Approximate values from a learned model for possibly hypothetical materials

formula; symmetry; case; functional; remark; result
Ba2TbNbO6; P2_1/c; (001) slab, from the bulk band edges; ML-HSE06 hybrid DFT; 4f levels left out; CBM depth below vacuum 0.80 eV
SnGeSi2; I-42d; -; ML-r2SCAN meta-GGA; -; largest longitudinal piezoelectric voltage constant 0 mV m/N
PMgO2F; P4mm; -; ML-r²SCAN+rVV10; -; lattice vibrational free energy at 600 K -29 meV atom⁻¹
Tl2MnGeCl6; R-3; -; ML-r²SCAN+U+rVV10; -; energy separation to the next valence band of the same spin 0.280 eV
Ca3La3Cu4Sb6Au2; P-6m2; -; ML-r²SCAN+rVV10; -; crystal binding energy relative to isolated atoms 4.27 eV per atom
Sr2(SeO3)(SeO4); Cm; -; ML-r2SCAN meta-GGA; -; r2SCAN band gap before spin-orbit correction 4.51 eV
Cs2GeSe3; C2/c; -; ML-r2SCAN meta-GGA; -; r2SCAN band gap before spin-orbit correction 1.92 eV
SmCo2P2; C222_1; -; ML-r2SCAN meta-GGA; -; CIELAB lightness 73.8